Estimates from a network trained on simulations for materials that may not exist (not first-principles results).

ML-HSE06+SOC run on In0.75Al0.25As0.9375P0.0625/In0.125Ga0.875As0.75P0.25 on In0.4375Ga0.5625As(001) (remark: this method failed a lab check) finished: valence band offset ΔEv (positive if lower in the second layer) = -0.11 eV
ML-HSE06+SOC run on In0.1875Al0.8125As0.6875P0.3125/In0.0625Ga0.9375As0.6875Sb0.3125 on GaAs(001) (remark: this method failed a lab check) finished: valence band offset ΔEv (positive if lower in the second layer) = -1.07 eV